Estimates from a network trained on simulations for real and hypothetical materials (not calculations)

| compound | space group | case | functional | remark | result |
|---|---|---|---|---|---|
| Y4Ag3Si | Pnma | - | ML-DFT (r2SCAN) | - | modulus of rigidity (G) 27.0 GPa |
| a-Se44As32Sb24 | - | - | ML-r2SCAN+D3 | a learned potential made the glass | predicted Eg (without band tails) 1.40 eV |
| a-Se75Ta25 | - | - | ML-r2SCAN with HSE06's shift | a learned potential made the glass; this method failed a lab check | predicted Tauc band gap 1.76 eV |
| Ba4HfSnGeO9 | P1 | (001) surface | ML-DFT (r2SCAN) | - | surface energy γ 0.56 J/m^2 |
| tetragonal GaCd7AlMn7Se17 | P-4m2 | - | ML-r2SCAN+rVV10 and HSE06 | - | static relative permittivity 8.6 |
| SrZr3CS5 | P-1 | S vacancy, in the growth that favours it most | ML-r2SCAN+rVV10 with HSE06 band edges | further charges may be stable | defect formation energy E^f for a mid-gap Fermi level 0.66 eV |
| NdSe(100)/MgSiAs2(101) contact | - | - | ML-r2SCAN+rVV10 with HSE06 band edges | this method failed a lab check; 4f levels left out | electron injection barrier 0.62 eV |
| trigonal RhCsTeO6 | P312 | - | ML-r2SCAN+rVV10 | - | formation energy from the elements -1.17 eV atom⁻¹ |